ML-r2SCAN with hybrid band edges predicts that the GaN/Zn₀.₇Ti₀.₃O₀.₇₉N₀.₃₄ interface (remark: a learned potential made the glass; this method failed a lab check) has a conduction band offset (barrier for electrons) of 0.27 eV.

ML-r2SCAN predicts that amorphous Si58Ta28Y14 oxynitride with 38% N (remark: a learned potential made the glass) has an energy of formation of -2.25 eV/atom.

ML-HSE06 with spin–orbit coupling predicts that the Al₀.₅Ga₀.₅As–In₀.₆₂₅Al₀.₃₇₅As heterointerface on GaP(110) (remark: this method failed a lab check) has a conduction band lineup (In₀.₆₂₅Al₀.₃₇₅As measured from Al₀.₅Ga₀.₅As) of -0.35 eV.

ML-PBEsol+U predicts that Li₄CrO₅ (lithium chromium oxide) (P1̄) has a high-frequency dielectric constant of 5.91.

ML-r2SCAN predicts that a dilute W impurity in fcc Pd has a ΔH_sol (elemental solute reference) of -0.84 eV.

ML-r2SCAN predicts that amorphous Si₀.₆₄Al₀.₂₁K₀.₁₁B₀.₀₄Ox (remark: a learned potential made the glass) has a static dielectric constant ε0 of 4.89.

ML-HSE06 with spin–orbit coupling predicts that In0.5Ga0.5P/In0.0625Ga0.9375As0.8125P0.1875 on GaAs(001) (remark: this method failed a lab check) has a valence band lineup (In₀.₅Ga₀.₅P measured from In₀.₀₆₂₅Ga₀.₉₃₇₅As₀.₈₁₂₅P₀.₁₈₇₅) of -0.41 eV.

ML-r2SCAN gives Pd₂CuAu₂ intermetallic (C2/m) a bulk modulus of 168 GPa.

ML-r2SCAN predicts that Sc₄IrIn₃ intermetallic (Im3̄m) has a modulus of rigidity (G) of 38.9 GPa.

ML-r2SCAN with HSE06 band edges predicts that AlAs(110) covered by Rh₃Se₈ (remark: this method failed a lab check) has an n-type barrier height of 0.96 eV.

ML-r2SCAN+rVV10 gives As₃La₈ScTe₄ (R3̄m) an ωp of 2.72 eV.

an ML model of a learned potential gives amorphous Si25Ge13Sb6Te46Se10 a mass density ρm of 4.46 g/cc.

ML-HSE06 gives Sn₂NiSi (tin nickel silicide) (Cmcm) an estimated electronic band gap of 0.00 eV.

ML-TASK gives PbGe51 (P1) an estimated electronic band gap of 0.52 eV.

ML-PBEsol predicts that Hf₃CuNi₂P₆ (hafnium copper nickel phosphide) (P3m1) has a room-temperature resistivity of 40.6 micro-ohm cm.

ML-r2SCAN predicts that Sc3NiZn5 (P-62m) has a formation enthalpy of -0.40 eV/atom.

ML-r2SCAN+U predicts that Ba2CaWO6 (R-3) has a direction-averaged coefficient of linear thermal expansion (CLTE) at 300 K of 9.8 10⁻⁶/K.

an ML model of a learned potential gives amorphous Al–Te–Se–S (20 at.% Al, 37 at.% Te, 18 at.% Se and 25 at.% S) a mass density ρm of 4.28 g/cc.

an ML model of a learned potential gives amorphous Si–As–Te–Se (4 at.% Si, 8 at.% As, 11 at.% Te and 77 at.% Se) a mass density ρm of 4.24 g/cc.

ML-r2SCAN+rVV10 with HSE06 band edges gives orthorhombic Pt₂Ge₃(100) on TiO₂(100) [P4₂/mnm] (remark: this method failed a lab check) an n-type barrier height of 0.44 eV.

ML-r2SCAN predicts that Ta₃O₂ (tantalum oxide) (Aem2) has a bulk modulus of 226 GPa.

ML-r2SCAN+rVV10 with HSE06 band edges predicts that an Au(111)/CaMoO₄(001) (scheelite structure) stack has an n-type barrier height of 1.17 eV.

ML-r2SCAN+rVV10 predicts that CsGeTe₃ (I4̄3m) (remark: without LO-TO splitting) has a highest optical phonon frequency at Γ of 230 cm^-1.

ML-r2SCAN predicts that a W₃Cr gate electrode on ZrO₂ (remark: a learned potential made the glass) has a work per unit area to separate the interface without relaxation of 3.16 J m⁻².

ML-HSE06 with spin-orbit coupling where it matters, averaged at 300 K, over all directions gives Sr₂Hg₂As₃ (strontium mercury arsenide) (C2/m) an avg. mh* at the HSE06 level of 0.285 m0.

ML-r2SCAN+U predicts that GdNiGa₅O₁₀ (gadolinium nickel gallium oxide) (P2₁/c) has a mh* of 7.5 m0.

ML-r2SCAN predicts that CdTe(001) covered by CoPt has an interface energy per unit area of 1.10 J m⁻².

ML-r2SCAN+rVV10 with HSE06 band edges gives an Ag(111)/SiC(112̄0) (4H structure) stack an n-type barrier height of 1.53 eV.

ML-r2SCAN+rVV10 predicts that Ag₅C₁₀FO₃ (P1̄) has an estimated electronic band gap of 0.84 eV.

an ML model of a dielectric-dependent hybrid with spin–orbit coupling gives LaAl0.5Sc0.5O3/Y0.5Bi0.5ScO3 on Ba0.5Pb0.5HfO3(001) (remark: this method failed a lab check) a valence band lineup (LaAl₀.₅Sc₀.₅O₃ measured from Y₀.₅Bi₀.₅ScO₃) of -0.68 eV.

ML-r2SCAN+rVV10 predicts that the (0001) surface of Zn5Co2 (R-3m) has a work function Φ of 4.39 eV.

ML-r2SCAN+rVV10 predicts that cubic BaZrO₃(100) with a η′-Cu₆Sn₅(100) overlayer (remark: this method failed a lab check) has a work of separation W_sep of 0.98 J m⁻².